Surrogate-model predictions

α-quartz SiO2 in P3221, substitutional Be on the Si sublattice beside As at a Si site | ML-estimated HSE06 | E_B (neutral): 3.96 eV